Estimates, from a fitted model

Columns: ML-estimated band gap [electronvolts]; ML-estimated Young's modulus [GPa]; ML-estimated average volume per atom [Å³]; ML-estimated Debye characteristic temperature [kelvin]; ML-estimated bulk modulus [GPa]
PrCoSe3 (Cmcm, orthorhombic): 0.48, 87, 21.1, 250, 71
CsIn0.5W1.5O6: 4.03, 59, 17.72, 240, 43
Sc0.96NbIn0.04Pb2O6: 3.32, 134, 13.62, 340, 110
CaTaPO2 (Pnma, orthorhombic): 1.36, 189, 14.90, 400, 130
Cs4Sn3PdI12: 1.34, 17.6, 44.4, 110, 14
K3NaPb2AuCl11: 2.26, 18.8, 28.8, 150, 17
CsK3Te2: 2.93, 14.8, 47.2, 130, 13
Li9TbIn3H3Se9: 1.89, 32.5, 20.4, 200, 25
H7C0.75S2.25N4Br: 3.41, 15.3, 12.12, 240, 12
LaRbSiS4: 3.91, 36.4, 26.5, 230, 26
Na4Mg(SnSe3)2: 1.98, 39.2, 25.4, 210, 29
BaMgCl4: 7.48, 31.9, 26.9, 220, 30
Cd0.86Hg0.14Se: 1.16, 43.5, 28.2, 180, 52
LiCdCl3: 5.51, 30.0, 22.2, 220, 26
Ba4Sb3ClO8: 3.20, 54, 20.9, 230, 42
Hg3PBrO4: 2.99, 48.8, 16.96, 180, 58